Task: estimate the ML-r²SCAN+rVV10 with HSE06 band edges result for NiAl(110) on top of Rb2Se(110) (remark: this method failed a lab check).
Answer: electron barrier 0.54 eV

Q: What does ML-r²SCAN+rVV10 with HSE06 band edges give for Fm-3m Pd(110) on P42/mnm NiF2(100) (remark: this method failed a lab check)?
A: The electron barrier is 2.88 eV.

Q: What does ML-r²SCAN+rVV10 with HSE06 band edges give for Pt(111) on top of rhombohedral GeTe(11-20) (remark: this method failed a lab check)?
A: The electron barrier is 0.63 eV.

Q: What does ML-r²SCAN+rVV10 with HSE06 band edges give for Pm(0001) on top of ScN(100) (remark: this method failed a lab check; 4f levels left out)?
A: The electron barrier is -0.08 eV.

Q: What does ML-r²SCAN+rVV10 with HSE06 band edges give for MgPd(100) on top of tetragonal BaTiO3(110) (remark: this method failed a lab check)?
A: The electron barrier is 0.03 eV.

Q: What does ML-r²SCAN+rVV10 with HSE06 band edges give for Rh(111) on top of SrWO4(001) (remark: this method failed a lab check)?
A: The electron barrier is 1.83 eV.

Task: estimate the ML-r²SCAN+rVV10 with HSE06 band edges result for P63/mmc Re(0001) on R3m MoS2(0001) (remark: this method failed a lab check).
Answer: electron barrier 0.56 eV

Task: estimate the ML-r²SCAN+rVV10 with HSE06 band edges result for P-31m Ta2N(10-10) on I-42d AgInSe2(110) (remark: this method failed a lab check).
Answer: electron barrier -0.23 eV

Task: estimate the ML-r²SCAN+rVV10 with HSE06 band edges result for Cr2AlC(0001) on top of BaCu2O2(001) (remark: this method failed a lab check).
Answer: electron barrier 0.72 eV

Q: What does ML-r²SCAN+rVV10 with HSE06 band edges give for Ag2F(01-11) on top of MgSb2O6(100) (remark: this method failed a lab check)?
A: The electron barrier is 0.13 eV.

Task: estimate the ML-r²SCAN+rVV10 with HSE06 band edges result for Ni3S2(10-11) on top of SiC(110) [F-43m] (remark: this method failed a lab check).
Answer: electron barrier 0.64 eV

Q: What does ML-r²SCAN+rVV10 with HSE06 band edges give for Im-3m W(111) on I-42d ZnSnAs2(110), fit 3 (remark: this method failed a lab check)?
A: The electron barrier is 0.16 eV.